Predictions of a model fitted to DFT for real and hypothetical materials:

With ML-r²SCAN, quasi-harmonic to first order, we obtain for Lu2TiO5 (space group Cmc21) a mean linear thermal expansion coefficient at 300 K from r2SCAN of 4.9 ppm/K.
With ML-r²SCAN+rVV10, quasi-harmonic to first order, we obtain for Zr4Tl4Co4S3N9 (space group P21/m) a mean linear thermal expansion coefficient at 300 K from r2SCAN of 10.8 ppm/K.
With ML-DFT (r2SCAN), we obtain for K2N9ThTi7 (space group Ima2) a mean linear CTE at 300 K of 7.9 ppm/K.
Calculations on Y2CuZn16 (space group R3m) with ML-r²SCAN, quasi-harmonic to first order yield a mean linear thermal expansion coefficient at 300 K from r2SCAN of 18.2 ppm/K.
Calculations on Zn2TiO4 (space group P4322) with ML-r²SCAN, quasi-harmonic to first order yield a mean linear thermal expansion coefficient at 300 K from r2SCAN of 8.6 ppm/K.
With ML-r²SCAN, quasi-harmonic to first order, we obtain for AgIn3Sr (space group Cmcm) a mean linear thermal expansion coefficient at 300 K from r2SCAN of 18.4 ppm/K.
Calculations on CdAl2As2Te (space group Cmc21) with ML-DFT (r2SCAN) yield a mean linear CTE at 300 K of 5.9 ppm/K.
With ML-DFT (r2SCAN), we obtain for IrTa3 (space group Pm-3m) a mean linear CTE at 300 K of 5.4 ppm/K.
Calculations on O5SrZr2 (space group Cmcm) with ML-r²SCAN, quasi-harmonic to first order yield a mean linear thermal expansion coefficient at 300 K from r2SCAN of 5.4 ppm/K.
Calculations on CTi (space group Fm-3m) with ML-DFT (r2SCAN) yield a mean linear CTE at 300 K of 6.0 ppm/K.
Calculations on Ge3NaP3 (space group Pmc2_1) with ML-r²SCAN, quasi-harmonic to first order yield a mean linear thermal expansion coefficient at 300 K from r2SCAN of 14.2 ppm/K.
With ML-r²SCAN, quasi-harmonic to first order, we obtain for GdAlO3 (space group Pnma) a mean linear thermal expansion coefficient at 300 K from r2SCAN of 6.8 ppm/K.
With ML-r²SCAN, quasi-harmonic to first order, we obtain for ordered Ta0.5Nb0.5Ga (space group I4_1/amd) a mean linear thermal expansion coefficient at 300 K from r2SCAN of 8.2 ppm/K.
With ML-r²SCAN, quasi-harmonic to first order, we obtain for MgCrC2 (space group Pnma) a mean linear thermal expansion coefficient at 300 K from r2SCAN of 7.6 ppm/K.
Calculations on ZrRhP (space group Pnma) with ML-DFT (r2SCAN) yield a mean linear CTE at 300 K of 8.5 ppm/K.
Calculations on Co2Sc2V (space group C2/c) with ML-DFT (r2SCAN) yield a mean linear CTE at 300 K of 9.4 ppm/K.
With ML-r²SCAN, quasi-harmonic to first order, we obtain for Al3NdO7Zn (space group P-1) a mean linear thermal expansion coefficient at 300 K from r2SCAN of 5.2 ppm/K.
Calculations on BMg4Sb (space group P4/mcc) with ML-r²SCAN, quasi-harmonic to first order yield a mean linear thermal expansion coefficient at 300 K from r2SCAN of 16.5 ppm/K.
With ML-r²SCAN+rVV10, we obtain for Ag2SnTe3 (space group Cc) a mean linear CTE at 300 K of 6.2 ppm/K.
With ML-DFT (r2SCAN), we obtain for Sb3ZnZr5 (space group P6_3/mcm) a mean linear CTE at 300 K of 9.4 ppm/K.
With ML-DFT (r2SCAN), we obtain for AuCu4La (space group F-43m) a mean linear CTE at 300 K of 17.7 ppm/K.
Calculations on Ge2Rh2Sr (space group I4/mmm) with ML-DFT (r2SCAN) yield a mean linear CTE at 300 K of 11.0 ppm/K.
With ML-DFT (r2SCAN), we obtain for AlP5 (space group P6/mmm) a mean linear CTE at 300 K of 10.7 ppm/K.
With ML-DFT (r2SCAN), we obtain for Au2BaRhSb2Sr6 (space group R-3) a mean linear CTE at 300 K of 16.0 ppm/K.